# Machine-learning estimates for known or invented materials

[ML-r2SCAN + spin-orbit coupling] V2SiTe4 (space group P21/c, no. 14): coefficient α of the SOC-induced valence-band spin splitting = 0.000 eV Å
[ML-r2SCAN meta-GGA] potassium sodium mercury oxide K2Na4Hg2O5 (space group P42/mnm, no. 136): elastic tensor component C12 = 32 GPa
[ML-r2SCAN meta-GGA] RhZn2CO (space group Pmmn, no. 59): R at λ = 633 nm = 34 %
[ML-r2SCAN meta-GGA] Na2AgSn3 intermetallic (space group P63/mmc, no. 194): elastic anisotropy index Aᵁ = 0.8
[ML-r2SCAN meta-GGA] CrPt2 (space group Immm): daylight transmittance of a 10 nm film = 14 %
[ML-r2SCAN meta-GGA] tungsten palladium phosphide W5PdP2 (space group I4/mcm, no. 140): electronic density of states at the Fermi level N(EF) = 0.59 per eV per atom
[ML-r2SCAN+rVV10] K(110) on YF3(010) (β-YF3 structure) (remark: this method failed a lab check): angle of contact = 33 °
[ML-r2SCAN meta-GGA] Pt3CuCo2Fe2Mn4 (space group Cm, no. 8): ħω_p (intraband, unscreened) = 3.6 eV
[ML-r2SCAN+rVV10] copper chromium sulfide Cu2CrS4 (space group I-42m, no. 121), evaluated at temperature T = 300 K: percent 4-phonon contribution to τ⁻¹ of heat-carrying phonons = 10
[ML-r2SCAN meta-GGA] Co2Fe4AlNbHf (space group I4/mmm, no. 139): real relative permittivity (n² − k²) at 633 nm = 7
[ML-r2SCAN meta-GGA] Zn2Ga15Si3Sn (space group P-31m): elastic tensor component C12 = 48 GPa
[ML-r2SCAN shifted to the HSE06 gap] potassium barium mercury fluoride K2BaHgF6 (space group R3, no. 146): refractive index nc at 589 nm = 1.5